Surrogate-model predictions

I on O's site next to interstitial Na in α-Al2O3 was studied in surrogate HSE06, where its binding energy (positive if they attract) (Fermi level at mid-gap) equals -0.08 eV.
Within estimated HSE06, a nearest-neighbor pair of interstitial copper and arsenic replacing an oxygen atom in m-HfO2 is found to have a reaction energy gain for As_O(+5) + Cu_i(+3) → As_O–Cu_i(+8) of -1.58 eV.
Within ML-HSE06, B at a site normally held by Al and Na substituting for Al side by side in wurtzite AlN (P63mc) is found to have an energy gain upon B_Al(0) + Na_Al(-2) → B_Al–Na_Al(-2) of 0.38 eV.
Within ML-HSE06, a Cl_C substitution paired with a Sn_C substitution in 4H-SiC is found to have a complex binding energy with E_F at mid-gap of 0.1 eV.
A single O vacancy directly beside the C-on-Ga substitution in beta-Ga2O3 (C2/m) was studied in ML-estimated HSE06, where its binding energy of the complex formed via C_Ga(+1) + v_O(0) → C_Ga–v_O(+1) equals 0.61 eV.
Within ML-predicted HSE06, an interstitial Co atom as a nearest neighbour of an interstitial Mn atom in silicon is found to have a neutral binding energy of 0.75 eV.
The nearest-neighbour pair of an interstitial F atom and the Cr_i defect in α-quartz SiO2 was studied in surrogate HSE06 (remark: shallow levels aren't counted), where its energy of the +1/0 transition above the valence band top equals 3.84 eV.
One Y atom in place of a host Zr atom directly beside the Fe interstitial in monoclinic ZrO2 was studied in surrogate HSE06, where its binding energy of the pair in charge state +1 equals 0.61 eV.
Within estimated HSE06, the first-neighbour pair formed by an interstitial N atom and Sn on the Ga sublattice in hexagonal GaN is found to have an association energy for Sn_Ga(+1) + N_i(0) → Sn_Ga–N_i(+1) of -0.13 eV.